Estimates for ideal, clean interfaces

Task: estimate the ML-estimated r2SCAN+rVV10 result for Zr2Se(010) on cobalt distannide (100).
Answer: work of separation 2.28 J/m²